ML-r2SCAN+rVV10 with HSE06 band edges predicts that CuAu(101) on NaTaO3(010) (orthorhombic perovskite structure) has an electron barrier of 0.9 eV.

ML-r2SCAN+rVV10 with HSE06 band edges predicts that Ni(111) on Ta2O5(110) (B-type pentoxide structure) has an electron barrier of 1.9 eV.

ML-r2SCAN+rVV10 with HSE06 band edges gives the interface between Re(0001) and SrF<sub>2</sub>(111) (fluorite structure) an electron barrier of 3.4 eV.

ML-r2SCAN+rVV10 with HSE06 band edges gives the interface between CuPd(110) and MgF<sub>2</sub>(110) (rutile structure) an electron barrier of 3.2 eV.

ML-r2SCAN+rVV10 with HSE06 band edges gives the interface between Rh(111) and Li<sub>3</sub>PO<sub>4</sub>(010) (lithiophosphate structure) an electron barrier of 4.5 eV.

ML-r2SCAN+rVV10 with HSE06 band edges gives the interface between AgMg(110) and KMgF<sub>3</sub>(110) (cubic perovskite structure) an electron barrier of 2.6 eV.

ML-r2SCAN+rVV10 with HSE06 band edges gives the interface between Cu(001) and YTaO<sub>4</sub>(−111) (M′-fergusonite structure) an electron barrier of 1.6 eV.

ML-r2SCAN+rVV10 with HSE06 band edges gives Ni(111) on LaGaO3(010) (orthorhombic perovskite structure) an electron barrier of 2.9 eV.

ML-r2SCAN+rVV10 with HSE06 band edges gives the interface between CuAu(101) and Mg<sub>2</sub>SiO<sub>4</sub>(100) (olivine structure) an electron barrier of 3.8 eV.

ML-r2SCAN+rVV10 with HSE06 band edges gives Ni(111) on B2O3(01−11) (trigonal boria structure) an electron barrier of 3.4 eV.

ML-r2SCAN+rVV10 with HSE06 band edges gives Pb(001) on Sc2Si2O7(110) (thortveitite structure) an electron barrier of 1.8 eV.

ML-r2SCAN+rVV10 with HSE06 band edges predicts that the interface between Ni(001) and SiC(11−20) (4H structure) has an electron barrier of 1.6 eV.

ML-r2SCAN+rVV10 with HSE06 band edges predicts that the interface between Ni(001) and BeO(11−20) (wurtzite structure) has an electron barrier of 5.1 eV.

ML-r2SCAN+rVV10 with HSE06 band edges predicts that the interface between Sn(100) and BN(110) (zinc blende structure) has an electron barrier of 2.3 eV.

ML-r2SCAN+rVV10 with HSE06 band edges gives NiAl(110) on YPO4(100) (zircon structure) an electron barrier of 3.4 eV.

ML-r2SCAN+rVV10 with HSE06 band edges predicts that the interface between Cu(001) and SrF<sub>2</sub>(110) (fluorite structure) has an electron barrier of 3.8 eV.

ML-r2SCAN+rVV10 with HSE06 band edges predicts that Cd(0001) on KBr(001) (rock salt structure) has an electron barrier of 2.4 eV.

ML-r2SCAN+rVV10 with HSE06 band edges predicts that the interface between Ir(111) and Sn-ended SrSnO<sub>3</sub>(010) (orthorhombic perovskite structure) has an electron barrier of 1.4 eV.

ML-r2SCAN+rVV10 with HSE06 band edges gives Ir(001) on B2O3(01−11) (trigonal boria structure) an electron barrier of 4.1 eV.

ML-r2SCAN+rVV10 with HSE06 band edges predicts that the interface between NiAl(110) and BaF<sub>2</sub>(111) (fluorite structure) has an electron barrier of 2.8 eV.

ML-r2SCAN+rVV10 with HSE06 band edges predicts that the interface between In(101) and ZnAl<sub>2</sub>O<sub>4</sub>(001) (spinel structure) has an electron barrier of 2.2 eV.

ML-r2SCAN+rVV10 with HSE06 band edges predicts that the interface between Ni(001) and LiYF<sub>4</sub>(112) (scheelite structure) has an electron barrier of 4.1 eV.

ML-r2SCAN+rVV10 with HSE06 band edges predicts that the interface between Ni(111) and CuAlO<sub>2</sub>(01−12) (delafossite structure) has an electron barrier of 1.8 eV.

ML-r2SCAN+rVV10 with HSE06 band edges predicts that the interface between Ta(110) and Nb<sub>2</sub>O<sub>5</sub>(110) (B-type pentoxide structure) has an electron barrier of 0.2 eV.

ML-r2SCAN+rVV10 with HSE06 band edges gives the interface between La(111) and PbWO<sub>4</sub>(101) (scheelite structure) an electron barrier of 1.0 eV.

ML-r2SCAN+rVV10 with HSE06 band edges predicts that the interface between La(001) and LaScO<sub>3</sub>(010) (orthorhombic perovskite structure) has an electron barrier of 1.6 eV.

ML-r2SCAN+rVV10 with HSE06 band edges gives the interface between Nb(110) and Zr-ended SrZrO<sub>3</sub>(010) (orthorhombic perovskite structure) an electron barrier of 1.3 eV.

ML-r2SCAN+rVV10 with HSE06 band edges predicts that Co(0001) on MgO(001) (rock salt structure) has an electron barrier of 3.6 eV.

ML-r2SCAN+rVV10 with HSE06 band edges gives the interface between Sn(100) and LaAlO<sub>3</sub>(10−14) (rhombohedral perovskite structure) an electron barrier of 1.4 eV.

ML-r2SCAN+rVV10 with HSE06 band edges predicts that the interface between Na(110) and MgF<sub>2</sub>(110) (rutile structure) has an electron barrier of 1.5 eV.

ML-r2SCAN+rVV10 with HSE06 band edges gives the interface between Cu(001) and MgF<sub>2</sub>(100) (rutile structure) an electron barrier of 2.6 eV.

ML-r2SCAN+rVV10 with HSE06 band edges gives Cu(001) on SiO2(111) (α-cristobalite structure) an electron barrier of 4.5 eV.